| formula | space group | method | remark | estimated band-gap energy [eV] |
|---|---|---|---|---|
| orthorhombic Rb7KSe7S4 | Cmc21 | ML-DFT-HSE06 | - | 2.0 |
| RbNa3La4O8 | R-3m | ML-DFT-HSE06 | - | 4.8 |
| monoclinic SnNb3RbK3SbO14 | C2/m | ML-DFT-HSE06 | - | 4.0 |
| monoclinic WCuO3F2 | P21/m | ML-DFT-HSE06 | - | 4.4 |
| LiZnSbSi3PSe | R-3m | ML-DFT-HSE06 | - | 0.8 |
| orthorhombic IrNbSi | Pnma | ML-DFT-HSE06 | - | 0.0 |
| orthorhombic ErAgTeS | Pnma | ML-GW (G0W0 from HSE06) | 4f levels left out | 2.3 |
| triclinic C14H16Cl2TaS2 | P-1 | ML-DFT-HSE06 | - | 1.9 |
| orthorhombic Fe3Rb2 | Pnma | ML-HSEsol | - | 0.6 |
| Be4Si2BPN8 | P1 | ML-DFT-HSE06 | - | 6.3 |
| orthorhombic MnAcSb3 | Pbcm | ML-DFT-HSE06 | - | 0.0 |
| cubic Mo3CuCaNa3O12 | Ia-3 | ML-DFT-HSE06 | - | 2.6 |
| monoclinic C18H13NO2 | P21 | ML-DFT-HSE06 | - | 3.4 |
| PH12S5N2F5 | P-3m1 | ML-DFT-HSE06 | - | 4.2 |
| orthorhombic CrNbB2 | Amm2 | ML-DFT-HSE06 | - | 0.0 |
| trigonal IrNiAsO6 | P-31c | ML-DFT-HSE06 | - | 0.7 |
| monoclinic MoSb2Se | P21/c | ML-DFT-HSE06 | - | 0.0 |
| monoclinic Bi12Hg11SnRb12Se36 | Cm | ML-HSEsol | - | 1.4 |
| orthorhombic Al2Ge2O7 | Pmn21 | ML-DFT-HSE06 | - | 5.1 |
| triclinic GaBi25O39 | P1 | ML-DFT-HSE06 | - | 3.3 |
| triclinic PaSc7Bi7AcSr16N48 | P-1 | ML-DFT-HSE06 | - | 1.4 |
| Ga2HfO5 | Pnma | ML-DD-r²SCANH with spin-orbit coupling | - | 5.6 |
| Sr3MoN4 | C2/c | ML-DFT-HSE06 | - | 3.0 |
| rhombohedral GeW2O8 | R3 | ML-DFT-HSE06 | - | 4.6 |